{"compound": "Pd3S", "space_group": "Cmcm", "method": "ML-DFT-r2SCAN", "first-moment Debye temperature [K]": 321}